Estimates, from a fitted model

ML-estimated bandgap [eV]
CeCo₀.₀₃Mn₀.₉₇S₃ 0.9
Cu₃S₃N₁₀ 3.0
RbNdRu₂O₆ 0.37
Sm₁.₉Bi₀.₁Ir₂O₇ 0.20
La₂CuIr₀.₂₅Ru₀.₇₅O₆ 0.49
Sr0.1Pb0.9Se 0.43
Ba₃B₀.₃₈Sb₁.₆₂S₆ 2.3
Al₀.₉₅In₀.₀₅Sb₀.₁As₀.₉ 1.9
KGeBr₃ 2.9
Ge₀.₈Sn₀.₂O₂ 4.3
TaGd₂NaO₆ 4.8
GaN0.63As0.37 1.5
LaDyO₃ (#62) 5.5
Ba₃Sm₀.₇₅Nd₀.₂₅Nb₃O₁₂ 4.1
NdTeF 1.6
Y₄GeSe₀.₂Te₃.₈ (#12) 0.50